Estimates for ideal, clean interfaces

We ran ML-predicted r2SCAN+rVV10 on a Cmcm SrSn(010)/Cmc21 Ag5SbS4(110) stack (remark: this method failed a lab check: work of separation) and found that its work of separation is 0.94 J/m².

When a Cmce Ga(111)/R-3m KBiS2(10-14) stack is calculated with ML-predicted r2SCAN+rVV10 (remark: this method failed a lab check: work of separation), the work of separation is 0.81 J/m².

When a Fm-3m ThP(100)/I4/mmm Mn2Au(110) stack is calculated with ML-predicted r2SCAN+rVV10, the work of separation is 1.9 J/m².

We ran ML-predicted r2SCAN+rVV10 on P63/mmc Ti2GaN(10-10) on F-43m InSb(110) (remark: this method failed a lab check: work of separation) and found that its work of separation is 1.05 J/m².

When a Pm-3m NbRh3(100)/Pm-3m KZnF3(100) stack is calculated with ML-predicted r2SCAN+rVV10 (remark: this method failed a lab check: work of separation), the work of separation is 1.75 J/m².

When the Ba(110)–FeB-type ZrSi(210) interface is calculated with ML-predicted r2SCAN+rVV10 (remark: this method has passed no lab check, and failed one on pairs that react), the work of separation is 1.49 J/m².

We ran ML-predicted r2SCAN+rVV10 on the Cr(110)–spinel-type ZnAl2O4(001) interface (remark: this method failed a lab check: a work of adhesion's change between two substrates) and found that its work of separation is 1.58 J/m².

We ran ML-predicted r2SCAN+rVV10 on a Pm-3m Pd3Sn(111)/I-4 Ti3Ge(101) stack and found that its work of separation is 3.42 J/m².

We ran ML-predicted r2SCAN+rVV10 on a P63/mcm Ti5Si3(10-10)/Fm-3m HfO2(110) stack (remark: this method failed a lab check: work of separation) and found that its work of separation is 2.92 J/m².

When a Pm-3m ThTe(100)/P63mc MgTe(11-20) stack is calculated with ML-predicted r2SCAN+rVV10 (remark: this method failed a lab check: work of separation), the work of separation is 1.72 J/m².

We ran ML-predicted r2SCAN+rVV10 on an I4/m Ta4N5(100)/Fm-3m Co(100) stack and found that its work of separation is 2.72 J/m².

When a Pm-3m SrMg(100)/Pm-3m ScF3(110) stack is calculated with ML-predicted r2SCAN+rVV10 (remark: this method failed a lab check: work of separation), the work of separation is 0.82 J/m².

When a R-3m Bi(01-15)/I4/mmm Ba2ZrO4(001) stack is calculated with ML-predicted r2SCAN+rVV10 (remark: this method failed a lab check: work of separation), the work of separation is 0.41 J/m².

We ran ML-predicted r2SCAN+rVV10 on a P4/mmm Sr2Nb5O9(001)/P6/mmm YCu5(0001) stack and found that its work of separation is 2.14 J/m².

When a P-4m2 Ga2AsP(112) [zincblende (110)]/Pa-3 FeS2(100) stack is calculated with ML-predicted r2SCAN+rVV10, the work of separation is 0.88 J/m².

When Fm-3m Rh(100) on F-43m CuI(110) is calculated with ML-predicted r2SCAN+rVV10 (remark: this method failed a lab check: work of separation), the work of separation is 1.79 J/m².

We ran ML-predicted r2SCAN+rVV10 on a P63/mmc Cd(0001)/Fm-3m Au(111) stack and found that its work of separation is 1.78 J/m².

We ran ML-predicted r2SCAN+rVV10 on a P63/m Ti3Se4(11-20)/Cmcm TiSi2(001) stack and found that its work of separation is 0.94 J/m².

We ran ML-predicted r2SCAN+rVV10 on a Pm-3m HfRu(110)/P63/mmc Cd(10-11) stack and found that its work of separation is 2.5 J/m².

We ran ML-predicted r2SCAN+rVV10 on a P6/mmm SrAg5(10-10)/Im-3m Ta(110) stack and found that its work of separation is 2.61 J/m².

We ran ML-predicted r2SCAN+rVV10 on a Pnma NiSi(001)/Fm-3m LuS(100) stack and found that its work of separation is 1.95 J/m².

We ran ML-predicted r2SCAN+rVV10 on a P63/mmc NbSe2(0001)/Fd-3m YIr2(111) stack and found that its work of separation is 2.39 J/m².

We ran ML-predicted r2SCAN+rVV10 on a Cmcm Hf3AlN(010)/F-43m BeTe(110) stack (remark: this method failed a lab check: work of separation) and found that its work of separation is 2.01 J/m².

When a P63/mmc Zn(10-10)/P63/mmc Ru(10-11) stack is calculated with ML-predicted r2SCAN+rVV10, the work of separation is 4.3 J/m².

We ran ML-predicted r2SCAN+rVV10 on a Pnma MoGe2(100)/P-3m1 Co2AlSi2(0001) stack and found that its work of separation is 2.8 J/m².

When P6/mmm FeSn(0001) on P63/mmc Ho(0001) is calculated with ML-predicted r2SCAN+rVV10, the work of separation is 3.26 J/m².

When a Pm-3m LaZn(100)/P4/nmm SrHBr(001) stack is calculated with ML-predicted r2SCAN+rVV10 (remark: this method failed a lab check: work of separation), the work of separation is 0.4 J/m².

When a P63/mmc Mg(10-10)/P-6m2 MoP(10-10) stack is calculated with ML-predicted r2SCAN+rVV10, the work of separation is 2.2 J/m².

When a P42/mnm MgF2(100)/P-31m BaSb2O6(11-20) stack is calculated with ML-predicted r2SCAN+rVV10, the work of separation is 0.85 J/m².

When an I4/mcm Ta5Si3(101)/I4/mmm NbGa3(112) stack is calculated with ML-predicted r2SCAN+rVV10, the work of separation is 3.55 J/m².

We ran ML-predicted r2SCAN+rVV10 on a Pmc21 AlInN2(100) [wurtzite (11-20)]/I41/a BaWO4(001) stack and found that its work of separation is 1.8 J/m².

We ran ML-predicted r2SCAN+rVV10 on an I4/m Ti4O5(101)/F-43m AlP(111)A stack (remark: this method failed a lab check: work of separation) and found that its work of separation is 2.35 J/m².